Rb2CeVPO8 (C2/m) was studied in ML-DFT (r2SCAN), where its predicted band gap equals 1.86 eV.
Within ML-DFT (r2SCAN), a-Ni-P-Si-B (5 at.% P, 4 at.% Si and 3 at.% B, balance Ni) (remark: a learned potential made the glass) is found to have a mass per unit volume of 8.55 g/cc.
Within ML-r²SCAN+rVV10, amorphous Sn7S93 (remark: a learned potential made the glass) is found to have a mass per unit volume of 2.34 g/cc.
AlAmH2O2 (I-42d) was studied in ML-DFT (r2SCAN), where its elastic shear modulus equals 66 GPa.
Within ML-r²SCAN+rVV10, Pu4H6F2O4 (P-1) is found to have an elastic shear modulus of 50 GPa.
Within ML-r²SCAN+U, Na2Cr2AgMoO11 (P-1) is found to have a bulk elastic modulus of 34.5 GPa.
Be4Ge2S7O (C2/c) was studied in ML-HSE06+D3, where its predicted band gap equals 3.11 eV.
Within ML-DFT (r2SCAN), the a-SiO2/a-HfO2 heterostructure with a ternary oxide interlayer of 50 cation% Al and 50 cation% Rb (remark: a learned potential made the glass; this method failed a lab check; the HfO2 is largely crystalline) is found to have a V_th shift of -1.023 V.
Rh3GaO6 (R-3) was studied in ML-DFT (r2SCAN), where its mean κ_lat at 300 K with no phonon–isotope scattering (r2SCAN phonon BTE) equals 29.6 W/m-K.
Within ML-DFT (r2SCAN), the (010) facet of Y4CrSeS6 (Pmn2_1) (from the bulk band edges) is found to have an ionization potential of 4.68 eV.
Within ML-DFT (r2SCAN), a-Co-Fe-B (32 at.% Fe and 21 at.% B, balance Co) (remark: a learned potential made the glass; the modulus is about 15% above a fully relaxed glass's) is found to have an elastic modulus of 183 GPa.
RbBaRhH6 (F-43m) was studied in ML-DFT (r2SCAN), where its bulk elastic modulus equals 29.3 GPa.
Within ML-HSE06+D3, ordered Ga0.75In1.25O3 (P1) is found to have a formation enthalpy of -1.81 eV per atom.
Within ML-DFT (r2SCAN), K2Am3O6 (C2/m) is found to have an elastic shear modulus of 32.8 GPa.
Within ML-r²SCAN with HSE06 band edges, ZnO(0001) covered by PtAl2 (remark: this method failed a lab check) is found to have an electron Schottky barrier of -0.84 eV.
Ce3Zn6Fe2Pd (C2/m) was studied in ML-DFT (r2SCAN), where its formation enthalpy equals -0.27 eV per atom.